Fe3Ni3Ge3Sb (C2) by ML-r2SCAN → interband ε2 (5 eV) 10.9
hexagonal Ta2N (#194) by ML-r2SCAN → unscreened plasma energy of free electrons 5.20 eV
orthorhombic Zr13NiIr3Pt3 (#44) by ML-r2SCAN → Young's modulus 105 GPa
trigonal Ca6IrAu (#163) by ML-r2SCAN → longitudinal sound speed 3.39 km/s